Th2CAs [R-3m] | ML-DFT-r2SCAN | total magnetic moment per atom 0.00 μ_B/atom
CdCu2GeS3Se [No. 8] | ML-DFT-HSE06 | total magnetic moment per atom 0.00 μ_B/atom